Estimates only: a machine-learned model predicted what each named method would give, and no value below is a calculation or measurement. Some random noise has been added.

The pair binding energy that estimated HSE06 assigns to the nearest-neighbour configuration of Sb at a site normally held by Ge and the Li-on-Ge substitution in SiGe (remark: all defects neutral) is 1.3 eV.
With exchange and correlation described by estimated HSE06, the pair binding energy (energy of the isolated neutral defects minus that of the neutral pair) for SiGe (F-43m) containing the Nb_Ge substitutional defect and N at a site normally held by Ge as nearest neighbours is 1.1 eV.
The estimated HSE06 result for the pair dissociation energy (energy needed to split the neutral pair into isolated neutral defects) of the Pt_i defect with Si occupying one Al site as its nearest neighbour in rhombohedral LaAlO3 is 1.0 eV.
According to estimated HSE06, the association energy (energy released on pairing, with all species neutral) for quartz-type GeO2 containing one Cu atom in an interstitial position and the La-on-Ge substitution as nearest neighbours equals 5.12 eV.
